rhombohedral alumina(01-12) on indium monotelluride (100) was studied in ML-r²SCAN+rVV10 (remark: this method failed a lab check), where its work of separation equals 0.57 J/m².